Estimates for ideal, clean interfaces

* V3B4(001)/CsAu(110): ML-r²SCAN+rVV10 (remark: this method failed a lab check: work of separation) separation work 1.3 J/m^2
* V(110)/Ir2P(100): ML-r²SCAN+rVV10 separation work 6.7 J/m^2
* Nb3Au(100)/Ba3SnO(110): ML-r²SCAN+rVV10 separation work 1.5 J/m^2
* Fm-3m Co2MnSn(100) on Pnma Sb2Se3(101): ML-r²SCAN+rVV10 (remark: this method failed a lab check: work of separation) separation work 2.2 J/m^2
* TaAs(101)/HfTe2(0001): ML-r²SCAN+rVV10 separation work 0.4 J/m^2
* Pnma GaO2H(100) on Fm-3m KBr(100): ML-r²SCAN+rVV10 separation work 0.4 J/m^2
* Nb3Ge(100)/TiTc(110): ML-r²SCAN+rVV10 separation work 4.3 J/m^2
* Ir(111)/LaCuO2(01-12): ML-r²SCAN+rVV10 (remark: this method failed a lab check: work of separation) separation work 1.6 J/m^2